F-43m ScPdSb(110) on P21/c TaON(111); ML-r2SCAN+rVV10 (remark: this method failed a lab check); work of separation W_sep: 1.55 J/m²
non-crystalline Si0.46Al0.38Ta0.09Sc0.07O1.661N0.106; ML-r2SCAN (remark: a learned potential made the glass); formation energy E_f: -2.90 eV per atom
non-crystalline Ge48Te46S6; ML-r2SCAN (remark: a learned potential made the glass); ε(0): 31.0
Ba2La2Al2Bi2Te11 (space group Cc); ML-r2SCAN; modulus of rigidity: 13.8 GPa
In2TeSe2 (space group I41md, #109); ML-HSE06; ε_∞: 5.77
NaF (110) (rock salt structure) covered by Cu (111); ML-r2SCAN+rVV10 with HSE06 band edges; electron barrier height: 3.72 eV
amorphous Ga57Al29Zn14 oxide; ML-r2SCAN+rVV10 (remark: a learned potential made the glass); density ρ: 4.65 g/cc
InGaSb (In content 25%)/In0.375Al0.625As0.5Sb0.5 heterostructure grown on InP(001); ML-HSE06 + SOC (remark: this method failed a lab check); band offset CBM(In0.375Al0.625As0.5Sb0.5) − CBM(In0.25Ga0.75Sb): 0.20 eV